Calculated results with some random noise added

[approximate HSE06] monoclinic HfO2, Sr at a Hf site (remark: the host may rearrange around Sr_Hf(+2); the host may rearrange around Sr_Hf(+1)): thermodynamic +2/+1 level above the valence band = -0.24 eV